Machine-learning estimates, not calculations

{"formula": "quartz (SiO2)", "sg": "P3_221", "case": "Y–Cu defect pair (Y(Si)–Cu(Si))", "xc": "estimated DFT-HSE06", "remark": "shallow levels aren't counted", "transition level above valence band (-1/-2) [eV]": 3.26}
{"formula": "4H-SiC", "sg": "P6_3mc", "case": "Pd–Al defect pair (Pd(C)–Al(Si))", "xc": "ML-estimated DFT-HSE06", "remark": "shallow levels aren't counted", "transition level above valence band (-1/-2) [eV]": 2.58}
{"formula": "θ-Al2O3", "sg": "C2/m", "case": "Ca–Ag defect pair (Ca(Al)–Ag(Al))", "xc": "estimated DFT-HSE06", "remark": "shallow levels aren't counted", "transition level above valence band (-2/-3) [eV]": 2.98}
{"formula": "rutile (TiO2)", "case": "C–In defect pair (C(i)–In(Ti))", "xc": "ML-predicted DFT-HSE06", "remark": "shallow levels aren't counted", "transition level below conduction band (-1/-2) [eV]": 0.36}